Output of a DFT surrogate for known or invented materials

ML-DFT-r2SCAN run on amorphous Si0.59Y0.37Ti0.04O1.815 (remark: a learned potential made the glass) finished: predicted electronic band gap taking tail states into account = 3.74 eV
ML-DFT-HSE06 run on amorphous Ga20Si18Te36Se26 (remark: a learned potential made the glass) finished: predicted bandgap energy with band tails omitted = 1.99 eV